Surrogate-model predictions

ML-estimated r2SCAN+rVV10 predicts that the Fm-3m TaC(100)/R32 Ni3S2(10-11) interface has a work per unit area to separate the interface into two free surfaces of 1.53 J/m^2.

ML-estimated r2SCAN+rVV10 predicts that the Fm-3m ThSe(100)/P4/nmm LaOCl(001) interface (remark: this method failed a lab check: work of separation) has a work per unit area to separate the interface into two free surfaces of 0.93 J/m^2.

ML-estimated r2SCAN+rVV10 predicts that the F-43m InSb(110)/F-43m ScPdSb(110) interface has a work per unit area to separate the interface into two free surfaces of 1.77 J/m^2.

ML-estimated r2SCAN+rVV10 predicts that TiAl(101) on Sr-ended SrSnO3(010) (orthorhombic perovskite structure) (remark: this method failed a lab check: a work of adhesion's change between two substrates) has a reversible work per unit area to separate the interface into two free surfaces of 1.27 J/m^2.